formula & space group & theory & ε$_s$ \\
\hline
AuScO3 & Cmmm & ML-DFT (r2SCAN) & 17.6 \\
Li3GeBO5 & Pna21 & ML-r²SCANh & 6.24 \\
tetragonal Ag$_2$CuVTe$_4$ & P$\bar{4}$2m & ML-r²SCAN and r²SCAN+rVV10 & 9.7 \\
cubic Li$_2$Po & Fm$\bar{3}$m & ML-HSEsol & 8.7 \\
tetragonal LaBi$_2$O$_4$I & P4/mmm & ML-DFT (r2SCAN) & 34.2 \\
tetragonal Ba$_4$SnTe$_5$ & I4 & ML-r²SCAN and r²SCAN+rVV10 & 22.1 \\
orthorhombic CdSb$_2$O$_6$ & Pmm2 & ML-hybrid DFT (HSE06) & 11.9 \\
orthorhombic Ga$_2$TiO$_5$ & Pnma & ML-hybrid DFT (HSE06) & 23.6 \\
trigonal Be$_7$BO$_7$N & P3m1 & ML-r²SCANh & 7.0 \\
La3Bi6BrCl2O12 & P4/mmm & ML-DFT (r2SCAN) & 41.0 \\
monoclinic SnPb$_2$O$_4$ & C2/c & ML-r²SCAN and r²SCAN+rVV10 & 14.6 \\
monoclinic ZrNbO$_3$N & P2$_1$/c & ML-hybrid DFT (HSE06) & 27.7 \\
triclinic MgIn$_3$AsSe$_3$S & P$\bar{1}$ & ML-r²SCAN+rVV10 & 10.5 \\
orthorhombic Nb$_2$Mg$_2$S$_5$ & Pna2$_1$ & ML-DFT (r2SCAN) & 15.4 \\
rhombohedral BiFeF$_6$ & R$\bar{3}$ & ML-r²SCAN+U and HSE06 & 12.3 \\
monoclinic SrFeGe$_2$O$_6$ & C2/c & ML-r²SCAN+U and HSE06 & 9.4 \\